Machine-learning estimates, not calculations

## 3C-GaP, nearest-neighbor pair of an extra, interstitial fluorine atom and a Na_Ga substitution
ML-estimated HSE06 results
remark: shallow levels aren't counted
ε(-2/-3) above the valence band maximum: 1.3 eV